Estimated by a model fitted to DFT

crystal	symmetry	system	theory	remark	+6/+4 level below the conduction band minimum [eV]
monoclinic ZrO2	P21/c	N_O substitution paired with W substituting for Zr	estimated HSE06	shallow levels aren't counted	4.12